Machine-learning estimates, not calculations

* P63/mmc BN(0001) on R-3m Bi4Te3(01-15): surrogate r²SCAN+rVV10 work of separation per unit area 0.3 J/m2
* Fm-3m LuS(100) with a Fm-3m HfB12(111) overlayer: surrogate r²SCAN+rVV10 work of separation per unit area 3.6 J/m2
* P-3m1 Ta2C(0001) with a Pnnm CrB4(001) overlayer: surrogate r²SCAN+rVV10 work of separation per unit area 5.4 J/m2
* film of Sr(001) on wolframite-structured ZnWO4(010): surrogate r²SCAN+rVV10 (remark: this method failed a lab check: a work of adhesion's change between two substrates) interface separation energy 1.4 J/m2